1. bcc Na(110)/hexagonal PtSn(10-10): ML-r2SCAN+rVV10 (remark: this method failed a lab check) work of separation 1.39 J m⁻²
2. Pnma TaVO5(100) on P63/mmc Sr(0001): ML-r2SCAN+rVV10 (remark: this method failed a lab check) work of separation 2.48 J m⁻²
3. cubic AlP(110)/hexagonal AcCl<sub>3</sub>(11-20), fit 2: ML-r2SCAN+rVV10 (remark: this method failed a lab check) work of separation 0.40 J m⁻²
4. Fm-3m PbTe(100) on P21/c LaVO4(001): ML-r2SCAN+rVV10 (remark: this method failed a lab check) work of separation 0.41 J m⁻²
5. fcc Au(111)/fcc Cu(100): ML-r2SCAN+rVV10 (remark: this method failed a lab check) work of separation 2.92 J m⁻²
6. Pm-3m ScAl3(111) on Fddd TiSi2(001): ML-r2SCAN+rVV10 (remark: this method failed a lab check) work of separation 2.95 J m⁻²
7. β-Ta<sub>2</sub>N(10-10)/cubic SrO(100): ML-r2SCAN+rVV10 (remark: this method failed a lab check) work of separation 1.73 J m⁻²
8. R-3m RbNdS2(0001) on P-1 Te3SeO8(001): ML-r2SCAN+rVV10 (remark: this method failed a lab check) work of separation 0.20 J m⁻²
9. γ-Sr<sub>2</sub>GeSe<sub>4</sub>(010)/cubic SrO(100), fit 2: ML-r2SCAN+rVV10 (remark: this method failed a lab check) work of separation 0.55 J m⁻²
10. monoclinic ZrO<sub>2</sub>(11-1)/rhombohedral Ti<sub>8</sub>C<sub>5</sub>(01-12): ML-r2SCAN+rVV10 (remark: this method failed a lab check) work of separation 2.59 J m⁻²
11. tetragonal Pr<sub>2</sub>O<sub>2</sub>Te(102)/α-Ta(110): ML-r2SCAN+rVV10 (remark: this method failed a lab check) work of separation 1.68 J m⁻²
12. P-6m2 NbN(10-10) on Pa-3 RuTe2(110), fit 2: ML-r2SCAN+rVV10 (remark: this method failed a lab check) work of separation 0.80 J m⁻²